Estimated by a model fitted to DFT

1. Pm-3m ZrRh3(100) on P-3m1 MgBr2(0001): estimated r2SCAN+rVV10 (remark: this method failed a lab check: work of separation) separation work 0.47 J/m^2
2. P4/mmm FePt(100) on Fm-3m ZrB12(110): estimated r2SCAN+rVV10 separation work 4.48 J/m^2
3. Pm3̄m RuAl(100) with a P4/mcc TaTe₄(100) overlayer: estimated r2SCAN+rVV10 separation work 3.4 J/m^2
4. Pm3̄m CsAu(110) with a Pm3̄m YbHg(110) overlayer: estimated r2SCAN+rVV10 (remark: this method failed a lab check: work of separation) separation work 1.08 J/m^2
5. Fm3̄m Al(100) with an I4/mcm TiSb₂(101) overlayer: estimated r2SCAN+rVV10 separation work 1.69 J/m^2
6. P6₃mc BeO(101̄0) with a P6₃/mmc PtSn(101̄0) overlayer: estimated r2SCAN+rVV10 (remark: this method failed a lab check: work of separation) separation work 0.48 J/m^2
7. Fm3̄m TiC(100) with a Pm3̄m CoAl(100) overlayer: estimated r2SCAN+rVV10 separation work 4.74 J/m^2
8. R3̄c TeO₃(011̄2) with a Pnma Sr₂Si(100) overlayer: estimated r2SCAN+rVV10 separation work 4.52 J/m^2
9. Re(0001) in contact with RuO₂(110): estimated r2SCAN+rVV10 (remark: this method has passed no lab check, and failed one on pairs that react) ideal work of separation (W_sep) 3.23 J/m^2
10. P6/mmm YB₂(101̄0) with a Fm3̄m Co₂FeSi(111) overlayer: estimated r2SCAN+rVV10 separation work 6.45 J/m^2
11. Fd-3m LiGa(100) on P6/mmm AlB2(0001): estimated r2SCAN+rVV10 separation work 1.99 J/m^2
12. Pm-3m ThRh3(111) on P63/mmc Co(0001): estimated r2SCAN+rVV10 separation work 3.74 J/m^2
13. Pt(111) on HfGeO4(112) (scheelite structure): estimated r2SCAN+rVV10 (remark: this method failed a lab check: a work of adhesion's change between two substrates) ideal work of separation (W_sep) 1.48 J/m^2
14. Fm3̄m NdSe(100) with a P6̄m2 TaN(101̄1) overlayer: estimated r2SCAN+rVV10 separation work 2.12 J/m^2
15. R3m MoS₂(0001) with a Fm3̄m HgF₂(110) overlayer: estimated r2SCAN+rVV10 separation work 0.36 J/m^2
16. Pm3̄m ThTe(110) with a Fm3̄m Ca(110) overlayer: estimated r2SCAN+rVV10 separation work 1.25 J/m^2